Surrogate-model predictions

Compound & Space group & Case & Method & Remark & Result \\
\hline
wurtzite GaN & - & Zn-on-Ga substitution with an interstitial Cu atom as its nearest neighbour & surrogate HSE06 & shallow levels aren't counted & transition level above valence band (+1/0) 1.21 eV \\
zinc-blende SiGe & - & In_Si substitutional defect and the Pt-on-Si substitution side by side, an ordered alloy & ML-predicted HSE06 & shallow levels aren't counted & transition level above valence band (+1/0) 0.18 eV \\
InGaZnO4 & P2/m & tin atom occupying an indium site paired with tantalum in place of one zinc atom, an ordered alloy & ML-estimated HSE06 & shallow levels aren't counted & thermodynamic +4/+3 level above the valence band 2.18 eV \\
fluorite CaF2 & - & Be on Ca's site next to a vacancy of F & ML-estimated HSE06 & shallow levels aren't counted & ε(-1/-2) − E_V 9.06 eV \\
4H-SiC & - & nearest-neighbour pair of S at a site normally held by C and S at a site normally held by C & ML-HSE06 & shallow levels aren't counted & transition level above valence band (+2/+1) 2.72 eV \\
α-Al2O3 & - & first-neighbour pair formed by one Ni atom in an interstitial position and the Cl_O substitutional defect & estimated HSE06 & shallow levels aren't counted & transition level above valence band (0/-1) 7.64 eV \\
cubic InP & F-43m & interstitial carbon beside silicon substituting for indium & estimated HSE06 & shallow levels aren't counted & transition level above valence band (+3/+1) 0.14 eV \\
rock-salt MgO & - & nearest-neighbor pair of a Mn_i interstitial and zinc at a magnesium site & estimated HSE06 & shallow levels aren't counted & ε(0/-1) above the valence band maximum 5.82 eV \\
diamond & - & one O atom in place of a host C atom paired with an extra Cl atom between lattice sites at nearest-neighbour distance & ML-estimated HSE06 & shallow levels aren't counted & thermodynamic charge transition level (0/-1) from the valence band 3.28 eV \\
hafnon, HfSiO4 & - & La-on-Hf substitution in the first coordination shell of In at a site normally held by Si & estimated HSE06 & shallow levels aren't counted & position of the +1/0 level above the VBM 0.23 eV \\
silicon & - & nearest-neighbor pair of palladium in place of one silicon atom and gold substituting for silicon & surrogate HSE06 & shallow levels aren't counted & transition level above valence band (0/-1) 0.6 eV \\
zinc-blende GaAs & F-43m, #216 & complex formed by a Ga-on-As antisite defect and vanadium in an interstitial position & ML-estimated HSE06 hybrid DFT & shallow levels aren't counted & (0/-1) defect level above the top of the valence band 0.97 eV \\
HfZrO4 & Pc & first-neighbour pair formed by the Sc_Hf substitutional defect and the La_Zr substitutional defect, an ordered alloy & surrogate HSE06 & shallow levels aren't counted & (0/-2) level measured from the valence band maximum 1.26 eV \\
monoclinic HfO2 & P21/c & Mg on the Hf site next to Mo on the Hf site & estimated HSE06 & shallow levels aren't counted & E(+2/0) − E_VBM 0.87 eV \\
monoclinic ZrO2 & - & single As atom replacing Zr and Cd occupying one Zr site on neighbouring sites & surrogate HSE06 & shallow levels aren't counted & -3/-5 charge-state transition energy above the VBM 4.95 eV \\
orthorhombic Si2N2O & - & one Cu atom in an interstitial position next to one Sr atom in place of a host Si atom & estimated HSE06 & shallow levels aren't counted & +1/0 thermodynamic level (from VBM) 1.39 eV \\